Machine-learning estimates, not calculations

monoclinic zirconium oxide (No. 14), C incorporated on the Zr sublattice paired with Si incorporated on the Zr sublattice by surrogate HSE06 -> pairing energy (C$_{\mathrm{Zr}}$′′ + Si$_{\mathrm{Zr}}^{×}$ -> (C$_{\mathrm{Zr}}$–Si$_{\mathrm{Zr}}$)′′, positive = bound) 1 eV
zincblende indium monophosphide, Mg incorporated on the In sublattice paired with Te incorporated on the P sublattice by ML-estimated HSE06 -> pairing energy (Mg$_{\mathrm{In}}$′ + Te$_{\mathrm{P}}^{•}$ -> (Mg$_{\mathrm{In}}$–Te$_{\mathrm{P}}$)$^{×}$, positive = bound) 0.52 eV
2H-MoS2 (P63/mmc), Mg on Mo's site next to interstitial vanadium (V, which isn't a vacancy) by surrogate HSE06 -> pairing energy (Mg$_{\mathrm{Mo}}$′ + vanadium$_{\mathrm{i}}^{••}$ -> (Mg$_{\mathrm{Mo}}$–vanadium$_{\mathrm{i}}$)$^{•}$, positive = bound) 1.78 eV
ordered Hf$_{0.5}$Zr$_{0.5}$O$_{2}$ (No. 7), Mn incorporated on the Hf sublattice paired with Re incorporated on the Hf sublattice, compositionally ordered alloy by estimated HSE06 (remark: shallow levels aren't counted) -> (3-/4-) defect level above the top of the valence band 4.98 eV